Within ML-DFT (r2SCAN), Ti in dilute solid solution in bcc Mo is found to have a heat of solution from its element of -0.98 eV.